Estimated by a model fitted to DFT

Crystal; Space group; Case; Theory; Migration barrier [eV]
SiC; F-43m; Mg migration by the vacancy mechanism, 3C, on C's site, paired with a vacancy of C, charge -4; surrogate r2SCAN; 4.7